Estimated by a model fitted to DFT

compound; symmetry; case; theory; remark; result
theta-Al2O3; -; complex of a Si atom occupying an O site and a Ta_Al substitution; ML-estimated HSE06; -; binding energy with the Fermi level at the valence band's top -2.45 eV
4H-SiC; P63mc; P at a site normally held by C in the first coordination shell of Zn occupying one C site; ML-HSE06; -; fixed-charge binding energy for P_C(+1) + Zn_C(0) → P_C–Zn_C(+1) 0.26 eV
α-quartz SiO2; -; Ca on Si's site next to Re on Si's site; ML-HSE06; -; fixed-charge binding energy (q = +2) 2.01 eV
MgO; Fm-3m; F at an interstitial site immediately neighbouring one Zn atom in place of a host Mg atom; estimated HSE06; -; energy released by the reaction Zn_Mg(+1) + F_i(+1) → Zn_Mg–F_i(+2) -0.08 eV
TiO2; I41/amd; H migration by the interstitial mechanism, anatase, charge -1; ML-predicted r2SCAN; -; migration barrier 0.63 eV
ZnTe; -; Mg on Zn moving with a neighbouring V_Zn, q = -2, zinc-blende; estimated HSE06; -; long-range migration barrier 1.25 eV
SnO; -; +4 state of C(i), tetragonal; ML-estimated r2SCAN; -; activation energy for migration 1.24 eV
wurtzite ZnO; -; aluminum replacing a zinc atom next to a manganese interstitial; estimated HSE06; -; binding energy of the complex formed via Al_Zn(+1) + Mn_i(+3) → Al_Zn–Mn_i(+4) -1.52 eV
wurtzite AlN; -; sulfur substituting for nitrogen next to tin at an aluminum site; ML-HSE06; shallow levels aren't counted; ε(0/-1) referenced to the valence band edge 5.41 eV
ferroelectric orthorhombic HfO2; -; complex formed by La incorporated on the Hf sublattice and a vanadium interstitial defect; surrogate hybrid DFT (HSE06); -; binding energy Eb (positive = bound) for La_Hf⁻ + vanadium_i²⁺ → (La_Hf-vanadium_i)⁺ 0.65 eV
β-Si3N4; -; As on Si's site next to Si on N's site; estimated HSE06; -; binding energy at E_F = mid-gap 2.66 eV
hexagonal La2O3; -; complex of Ba substituting for La and C replacing an O atom; ML-HSE06; shallow levels aren't counted; -2/-3 ionization level above the VBM 3.99 eV
β-Ga2O3; -; diffusing Au interstitials in charge state +3; surrogate r2SCAN; -; migration barrier 1.11 eV
monoclinic ZrO2; -; single Be interstitial and the Ga-on-Zr substitution on neighbouring sites; estimated HSE06; -; binding energy (positive if they attract) (Ga_Zr(-1) + Be_i(0) → Ga_Zr–Be_i(-1)) 0.79 eV
silicon; -; Co interstitial next to a Mn_i interstitial; surrogate HSE06; shallow levels aren't counted; thermodynamic charge transition level (+1/0) from the valence band 0.81 eV
wurtzite GaN; -; Cl_N-Si_Ga pair; ML-estimated HSE06; -; binding energy (positive if they attract) (Cl_N(0) + Si_Ga(+1) → Cl_N–Si_Ga(+1)) 0.13 eV